Learned estimates of DFT results (not calculations)

MgSiSbP in I2_12_12_1 was studied in ML-r2SCAN meta-GGA, where its distance to the next conduction band equals 0.49 eV.
SnTl2Cl4 in Cmmm was studied in ML-r2SCAN+rVV10, where its distance to the next conduction band equals 0.73 eV.
In5S5Br in Pmn2_1 was studied in ML-r2SCAN meta-GGA, where its distance to the next conduction band equals 0.04 eV.
C14H14BrYO in P-1 was studied in ML-r2SCAN+rVV10, where its distance to the next conduction band equals 0.05 eV.
KLiF2 in R-3m was studied in ML-r2SCAN meta-GGA, where its distance to the next conduction band equals 3.44 eV.
BiIrS4 in P-1 was studied in ML-r2SCAN meta-GGA, where its distance to the next conduction band equals 0.42 eV.
Within ML-r2SCAN meta-GGA, Al7PuRbF27 in Fd-3m is found to have a distance to the next conduction band of 0.07 eV.
Bi5B2O10Cl in C2/m was studied in ML-r2SCAN meta-GGA, where its distance to the next conduction band equals 0.47 eV.